Machine-learning estimates, not calculations

estimated HSE06 run on HfO2 (space group Pca21), Mg on Hf's site next to interstitial vanadium (V, which isn't a vacancy) finished: complex binding energy (> 0 is attractive) for Mg_{Hf}²⁻ + vanadiumᵢ⁰ -> (Mg_{Hf}-vanadiumᵢ)²⁻ = 0.48 eV